Machine-learning estimates, not calculations

When hexagonal Ti(0001) with a cubic HoTl(100) overlayer is calculated with ML-r²SCAN+rVV10, the work of separation is 3.2 J/m². We ran ML-r²SCAN+rVV10 on the Au(111)/HfSi(111) (FeB type) interface (remark: this method has passed no lab check, and failed one on pairs that react) and found that its work of separation is 2.78 J/m².